Throughout this document, values are a machine-learned model's estimates of what the named functional would produce, not calculations or measurements. Some random noise has been added.

As for F substituting for O with B at an interstitial site as its nearest neighbour in rutile GeO2, the defect-pair binding energy (all species neutral, positive for attraction) with ML-predicted HSE06 comes out at about -0.50 eV.
What does ML-predicted HSE06 give for the defect-defect binding energy of one B atom in an interstitial position as a nearest neighbour of a single O vacancy in zircon, ZrSiO4 (remark: all defects neutral)? about 2.39 eV.
For the neutral-state binding energy of the Zn adatom and a single Zn adatom in adjacent positions in the monolayer WSe2 lattice, ML-predicted HSE06 yields 1.4 eV.
For a system consisting of the 1NN complex of the Ta-on-Mo substitution with a single Ba atom replacing Mo in bulk 2H-MoS2, the ML-predicted HSE06 complex binding energy (sum of the two neutral formation energies minus that of the neutral pair) is 0.38 eV.
Property: pair binding strength (energy by which the neutral pair lies below its separate neutral constituents); system: the nearest-neighbour pair of Ca substituting for Ga and an empty Ga lattice site in InGaZnO4; ML-predicted HSE06 value: 0.05 eV.
In the case of the nearest-neighbour configuration of B at a site normally held by Ce and one C atom in place of a host O atom in fluorite CeO2 (remark: all defects neutral), the pair binding energy from ML-predicted HSE06 is 3.9 eV.
Note that the ML-predicted HSE06 complex binding energy (sum of the two neutral formation energies minus that of the neutral pair) for a single S interstitial adjacent to the Sb_N substitutional defect in wurtzite AlN is 1.15 eV.
The short answer is that the ML-predicted HSE06 pair binding energy for one Ti atom in an interstitial position adjacent to the C_S substitutional defect in MoS2 (P63/mmc) (remark: all defects neutral) is 2.6 eV.
ML-predicted HSE06 complex binding energy (sum of the two neutral formation energies minus that of the neutral pair) for the product of B at an interstitial site falling into a vacancy on the In sublattice in InGaZnO4: about 6.6 eV.
ML-predicted HSE06 | As substituting for O next to an extra vanadium atom between lattice sites in LaAlO3 | pair binding energy (energy of the isolated neutral defects minus that of the neutral pair) | about 4.7 eV
The defect-pair binding energy (all species neutral, positive for attraction) for a defect pair in SiC (F-43m) with N at a site normally held by C next to one Hf atom in place of a host Si atom, according to ML-predicted HSE06, is 1.0 eV.
The entry for the Na_Ga substitutional defect adjacent to Ru at an interstitial site in wurtzite GaN records the ML-predicted HSE06 binding energy (energy released when two neutral defects form a neutral pair) as 4.15 eV.
Note on CeO2 with Hf occupying one Ce site sitting right next to the Ga_Ce substitutional defect: association energy (energy released on pairing, with all species neutral) with ML-predicted HSE06 is about 0.8 eV.
The ML-predicted HSE06 functional places the pair binding energy (neutral charge states, negative if unbound) for Ag on the Zr sublattice immediately neighbouring a single Sc atom replacing Zr in HfZrO4 (Pc) at -0.1 eV.
Method: ML-predicted HSE06; property: neutral-pair binding energy; structure: the nearest-neighbour configuration of a single Ta interstitial and Be occupying one Cu site in Cu2O (Pn-3m); value: about 0.23 eV.
ML-predicted HSE06 predicts the defect-pair binding energy for the Br-on-O substitution in the first coordination shell of Bi at a site normally held by O in Ga2O3 (C2/m) (remark: all defects neutral) to be about 0.0 eV.
